Estimates, from a fitted model

# ML-estimated band gap [eV]; ML-estimated Debye temperature θ_D [kelvin]; ML-estimated modulus of rigidity [GPa]; ML-estimated hardness H [gigapascals]; ML-estimated melting point [K]
NdS$_3$Yb, 1.8 273 35.8 3.14 1800
Nb$_{1.88}$Ta$_{0.12}$O$_5$, 3.4 443 58 7.5 1700
RbEuSe2, 1.5 180 17.1 1.27 1400
VPOCl$_8$, 2.3 164 4.95 1.08 310
wurtz-stannite CdSiAg$_2$S$_4$, 2.7 227 17.3 1.86 1200
LiGaPtSe$_4$, 1.3 210 18.6 2.26 1100
Co(ClO$_3$)$_2$, 4.6 274 13.8 2.08 490
Co$_{0.75}$Ni$_{0.25}$Ta$_2$O$_6$ (space group P4$_2$/mnm), 3.2 469 89 9.6 2000
NaBiAg$_2$S$_3$, 1.5 180 14.3 0.94 940
Tb2AgRbSe4 (space group Cmcm), 1.8 205 23.7 1.85 1500
CsZnBr$_{0.6}$Cl$_{2.4}$, 6.0 141 6.5 0.73 620
YTlS$_2$, 2.1 228 26.7 1.81 1600
BiSF$_{0.6}$Cl$_{0.4}$, 1.7 182 19.8 1.08 860
CeS$_{0.97}$IO$_{0.03}$, 2.5 191 19.3 1.76 1600
PdOS, 1.3 253 22.3 4.60 950
KInTe0.53S1.47, 2.6 188 12.2 1.18 1100
NbO$_{0.7565}$S$_{0.1335}$N, 1.9 554 113 13.0 2000
Cd$_{2.85}$Zn$_{0.15}$AsS$_4$Cl, 2.6 215 16.3 1.49 1000
YbSi$_{0.94}$Te$_3$Ge$_{0.06}$, 0.8 166 15.7 1.91 1200
WS$_{0.7}$Se$_{1.3}$, 1.8 241 38.8 4.83 1600
NaSc2AgS4, 2.1 316 30.3 2.45 1500
Sr$_4$Sb$_{0.4}$Ta$_{1.6}$O$_9$, 4.4 403 57 6.1 2300
Tl2FeGe2Se6, 1.3 157 11.8 1.27 860
Ta0.61Hf0.39N0.5O1.5, 2.2 456 121 13.6 2300
Mg0.14Ni0.86O, 3.9 622 94 7.3 2100
KLa$_{0.4}$Sm$_{0.6}$S$_2$ (space group R$\bar{3}$m), 3.6 275 25.6 1.89 1800
As$_2$Se$_{0.02}$Te$_{2.98}$, 0.66 180 19.2 1.39 660
Zn$_{1.9}$Fe$_{0.1}$NCl, 2.9 324 32.1 3.47 1300
NaP$_2$F$_{12}$C$_3$SO$_8$ (space group P$\bar{1}$), 7.1 232 6.9 1.56 350
VZn$_2$PrO$_6$, 2.8 389 43.4 6.1 1400
BaCu$_2$SnTe$_4$, 0.8 184 17.4 1.68 1000
KSiBiSe$_4$, 1.6 163 11.4 1.11 940